Estimates, from a fitted model

Columns: ML-estimated band gap [eV]; ML-estimated temperature of fusion [K]
CsHP2O6, 7.37 792
SbBi(SeO4)2, 3.49 987
AgSbTiS4, 1.06 1022
Ca3TeSe2 (Immm, orthorhombic), 3.67 2168
Al4Ba5Se10, 3.00 1421
Fe0.97Ru0.03P2, 0.34 1469
Al0.47Lu1.53O3 (P61, hexagonal), 6.21 2497
V3AlK3NS9, 1.31 959
ScFe2TlTe2S2, 0.69 1239
Ge2S3, 2.44 803
LuLiRb2Cl6, 7.58 993
Ag0.195Na0.455Er0.45I2 (R-3m, rhombohedral), 3.28 816
Cd0.06Hg0.94Cl2, 4.26 560
Be0.25Zn0.75GeAs2, 1.23 1134
Ar0.8H0.2, 11.60 108
In5P3S3, 1.51 1210
MoSc2Sr3O9, 2.86 2288
RbEr0.99Lu0.01O2, 5.51 2142
CaHgCu2Se4, 0.98 1048
Ce1.99Tb0.01CdSe2O2, 2.05 1889
Al0.2InGa0.8O3, 3.76 1943
Li0.47Cu1.53ZnSnS4, 1.63 1200
Cs1.84Rb0.16SnAs2Se9, 1.62 752
Ag0.9Bi0.8Si0.1Se2, 0.61 971
Pr2Se3O9, 4.40 1096
ScKTe2 (R-3m, rhombohedral), 1.69 1457
Nb3La3Ge4Sb2O23, 3.62 1541
Al2CdCo2Se6, 1.75 1310
K2.82Cs0.18H5Pd, 3.76 716
TlScBaS3, 2.07 1503
Ba3Ag2Zr2S8, 1.91 1583
Cu0.78In0.43Ga0.57Se2, 1.32 1238